ML-DFT-r2SCAN predicts that F5 K1 Pd1 (P2$_1$2$_1$2$_1$) has a hole effective mass m$_h$* of 10.3 m₀.

ML-HSE06 + SOC predicts that the Ga$_{0.5}$In$_{0.5}$P/Al$_{0.5625}$Ga$_{0.4375}$As$_{0.4375}$Sb$_{0.5625}$ heterojunction, strained to GaAs (001) (remark: this method failed a lab check) has a valence band offset (In$_{0.5}$Ga$_{0.5}$P relative to Al$_{0.5625}$Ga$_{0.4375}$As$_{0.4375}$Sb$_{0.5625}$) of -0.96 eV.

ML-r2SCAN+rVV10, quasi-harmonic to first order predicts that Cu2 Mn1 O6 Ti1 (I$\bar{4}$2m) has an α$_V$/3 at 300 K (r2SCAN) of 6.8 ppm/°C.

ML-DFT-r2SCAN gives the (001) surface of In3Mo15Se19 (P21/m) a r²SCAN adsorption energy of H of -0.05 eV.

ML-DFT-r2SCAN gives Br1 Mo3 S3 (R$\bar{3}$) a predicted energy band gap of 0.00 eV.

ML-r2SCAN with HSE06's shift predicts that amorphous Al25Ge27As25Se23 (remark: a learned potential made the glass; this method failed a lab check) has a predicted Tauc band gap of 1.28 eV.

ML-r2SCAN+U gives the Co2 In3 O7 (110) surface (Cmc2$_1$) (from the bulk band edges) an E$_{vac}$ − E$_{VBM}$ of 5.76 eV.

ML-r2SCAN+rVV10 predicts that a neutral Hf vacancy in HfCl4 (I4/mmm) (Hf-rich) has a formation energy E$_f$ of 12.48 eV.

ML-DFT-r2SCAN gives the Al1 F4 Tl1 (211) surface (P4/mmm) an E$_{vac}$ − E$_{VBM}$ of 7.41 eV.

ML-r2SCAN+U gives Mn14O15 (P-1) (at 300 K) a monoisotopic lattice thermal conductivity of 5.2 W m⁻¹ K⁻¹.

ML-DFT-r2SCAN predicts that S5 Sc5 Sn1 (C2/m) has an intrinsic resistivity at 300 K of 32.3 μΩ-cm.

ML-DFT-r2SCAN predicts that Mg$_3$Ir in contact with a-ZrO$_2$ (remark: a learned potential made the glass; this method failed a lab check) has an EWF of 3.53 eV.

ML-DFT-r2SCAN gives Ag2 Au9 Pt9 Zr4 (Pmc2$_1$) a plasma frequency of 3.34 eV.

ML-DFT-r2SCAN gives NbW6Mo (P4/mmm) a rigidity modulus of 144 GPa.

ML-r2SCAN+rVV10 with HSE06 band edges gives ZnSiAs$_2$(110)/cubic GeTe(100) a valence band offset (ZnSiAs$_2$ relative to GeTe) of -0.65 eV.

ML-r2SCAN+rVV10 predicts that a-In$_2$O$_3$-Ga$_2$O$_3$-ZnO (molar ratio 47.5:22:30.5) (remark: a learned potential made the glass) has an elastic modulus of 107 GPa.